# ML estimates for materials that may not exist (not first-principles results)

Calculations on Li3InF6 [R-3c] with ML-r2SCAN+rVV10 yield a compression modulus of 60 GPa.

Calculations on Y2MoN3 [Cm] with ML-r2SCAN yield a compression modulus of 187 GPa.

Calculations on CaMnRuAs2 [I-4m2] with ML-r2SCAN yield a compression modulus of 77 GPa.

With ML-r2SCAN, we obtain for Sr5Ag2N4 [P4/ncc] a compression modulus of 57 GPa.

Calculations on Pd4Cd2Al3 [R3m] with ML-PBEsol yield a compression modulus of 136 GPa.

Calculations on Na3AlNb2O6 [R-3m] with ML-r2SCAN yield a compression modulus of 160 GPa.

With ML-r2SCAN, we obtain for Ti2PtSi2 [C2/m] a compression modulus of 174 GPa.

Calculations on La3Zn2Ag3Rh2 [P4/mmm] with ML-r2SCAN yield a compression modulus of 75 GPa.

Calculations on NaTi7Si2Tc2O22 [P-4m2] with ML-r2SCAN yield a compression modulus of 206 GPa.

Calculations on C8H8N2S [P-1] with ML-r2SCAN yield a compression modulus of 10.7 GPa.

With ML-r2SCAN, we obtain for W4Al [I4/m] a compression modulus of 273 GPa.

With ML-r2SCAN, we obtain for KAgZn2Cl6 [C2/c] a compression modulus of 21.2 GPa.

With ML-r2SCAN, we obtain for Ti3CBi [Cmcm] a compression modulus of 128 GPa.

Calculations on HoNd2O4Br [P4/mmm] with ML-r2SCAN yield a compression modulus of 83 GPa.

Calculations on VF2 (vanadium(II) fluoride) [P21/c] with ML-r2SCAN yield a compression modulus of 71 GPa.

Calculations on A-site-ordered perovskite DyCu3Mn4O12 with ML-r2SCAN+U yield a compression modulus of 225 GPa.

With ML-r2SCAN, we obtain for ZrTi11Si5 [Pm] a compression modulus of 136 GPa.

With ML-r2SCAN+rVV10, we obtain for Pb2CN2 [P-1] a compression modulus of 26.2 GPa.

Calculations on ThPt3Be [P4mm] with ML-PBEsol yield a compression modulus of 182 GPa.

Calculations on HPTeO6 [P-31c] with ML-r2SCAN+rVV10 yield a compression modulus of 81 GPa.

Calculations on Tb2OsAl4Si2 [I4/mmm] with ML-r2SCAN yield a compression modulus of 104 GPa.

Calculations on Zn2Pb2Ta2O9 [P-3c1] with ML-r2SCAN+U yield a compression modulus of 98 GPa.

With ML-r2SCAN, we obtain for CaNGe [C2/m] a compression modulus of 69 GPa.

Calculations on NiIn11Si12Se36 [C2] with ML-r2SCAN+rVV10 yield a compression modulus of 31.9 GPa.